ML estimates (not first-principles results).

ML-HSE06 with spin–orbit coupling gives Si0.125Ge0.875/Zn0.5Mg0.5S0.875Te0.125 on Al0.125Ga0.875P(001) (remark: this method failed a lab check) a ΔE_c (second layer relative to the first layer) of 0.2 eV.
ML-r2SCAN with HSE06 band edges gives the P_i defect in indium(III) phosphide (space group F-43m, #216) (remark: further charges may be stable) a charge-state transition level (+1/0) referenced to the VBM of 0.8 eV.
ML-r2SCAN+rVV10 predicts that monolayer GaSe on ZrN(100) has an ideal work of separation (unrelaxed) of 1.2 J m-2.
ML-r2SCAN gives Rb2PbZnO4 (space group I-4, #82) a bulk modulus of 53 GPa.
ML-r2SCAN gives a dilute W solute in Ta (space group Im-3m) an impurity solution energy relative to its pure element of -0.2 eV.
ML-r2SCAN+rVV10 gives Ta0.58Mg0.25Hf0.09Zr0.08O2.04 glass (remark: a learned potential made the glass) an elastic modulus (E) of 109 GPa.
ML-r2SCAN predicts that PbGe2O6 (space group P-31m) has an estimated VBM–CBM gap of 0.8 eV.
ML-r2SCAN+rVV10 with HSE06 band edges predicts that the ZrSiS/single-layer SnSe2 junction (remark: this method failed a lab check) has a φ_Bn of 0.2 eV.
ML-r2SCAN+U gives CdFe3O(PO4)3 (space group R-3m, #166) an effective mass of electrons of 8 m0.
ML-r2SCAN+rVV10 gives the (01-111) face of ScSb3Se6 (space group R-3m, #166) (from the bulk band edges) an IP of 5.1 eV.
ML-r2SCAN gives the (110) face of Sc5Co4Ru (space group P4/mmm, #123) a workfunction of 4.0 eV.
ML-HSEsol gives stannum indium sulfide (space group R3m, #160) an estimated VBM–CBM gap of 1.2 eV.
an ML model of the study of a defect (r2SCAN, against HSE06's band edges) predicts that the Si_S defect in Er2MgS4 (space group Pnma, #62) (remark: further charges may be stable) has a defect formation energy for a midgap Fermi level, minimized over the allowed atomic chemical potentials of 3.2 eV.
ML-r2SCAN gives CeSmNpAuS4 (space group P212121, #19) (T/K = 300) an isotope-pure lattice thermal conductivity (LTC) of 1.2 W m-1 K-1.
ML-HSE06 gives the Y_Hg defect in ordered Hg0.25Cd0.75Te (space group P-43m, #215) (remark: further charges may be stable) a charge-state transition level (+1/0) referenced to the VBM of 1.1 eV.
an ML model of the study of a defect (r2SCAN+rVV10, against HSE06's band edges) gives the Ge_Se defect in CuGaTeSe (space group I212121, #24) (remark: further charges may be stable) a defect formation energy for a midgap Fermi level, minimized over the allowed atomic chemical potentials of 1.3 eV.
ML-PBEsol+U predicts that Ba2Mn2Nb2Zn4O13 (space group Cmcm, #63) (remark: without LO-TO splitting) has a highest optical phonon frequency at Γ of 805 cm-1.
ML-r2SCAN gives an amorphous SiO2/HfO2 stack with a layer of tungsten oxide (remark: a learned potential made the glass; this method failed a lab check; the HfO2 is largely crystalline) a V_th shift of -0.22 V.
ML-r2SCAN+rVV10 predicts that EuSe2I2 (space group P-1, #2) has a hole effective mass of 15 m0.
ML-r2SCAN gives PuFeAl2 (space group Cmcm) an intraband plasma frequency of 2.5 eV.
ML-r2SCAN gives a crystalline Os gate electrode on a-ZrO2, interfacial oxygen 2 nm⁻² (remark: a learned potential made the glass) a work of separation W_sep without relaxation of 1.9 J m-2.
ML-r2SCAN+rVV10 predicts that K2PdBr4Cl2 (space group I4/mmm, #139) has a hole effective mass of 1.1 m0.
ML-HSE06 predicts that the (011) face of LaBiNF3 (space group Ibam, #72) (from the bulk band edges) has an IP of 5.3 eV.
ML-HSE06+D3 predicts that AgGe3SbTe5 (space group R3m) has an E_form of 0.0 eV/atom.